Machine-learning estimates, not calculations

{"formula": "R32 Ni3Se2(01-12) on P2/c MgWO4(110)", "xc": "ML-estimated r²SCAN+rVV10", "remark": "this method failed a lab check: work of separation", "work of separation [J/m²]": 0.66}
{"formula": "Im-3m Mo(100) on I-42m Cu2HgSiTe4(001)", "xc": "ML-estimated r²SCAN+rVV10", "remark": "this method failed a lab check: work of separation", "work of separation [J/m²]": 3}
{"formula": "CdSiAs2(110)/CaO(100)", "xc": "ML-estimated r²SCAN+rVV10", "work of separation [J/m²]": 0.41}
{"formula": "Pt6Si5(001)/LaNi2(100)", "xc": "ML-estimated r²SCAN+rVV10", "work of separation [J/m²]": 3.5}
{"formula": "P63/mmc Be(0001) on P6/mmm TaB2(0001)", "xc": "ML-estimated r²SCAN+rVV10", "work of separation [J/m²]": 4.46}
{"formula": "Fd-3m CoAl2O4(100) on Cmcm AgCuS(010)", "xc": "ML-estimated r²SCAN+rVV10", "work of separation [J/m²]": 1.48}
{"formula": "WC(11-20)/Pd3Te2(021)", "xc": "ML-estimated r²SCAN+rVV10", "work of separation [J/m²]": 2.95}
{"formula": "Hf2Si(001)/LaPt2(111)", "xc": "ML-estimated r²SCAN+rVV10", "work of separation [J/m²]": 3.39}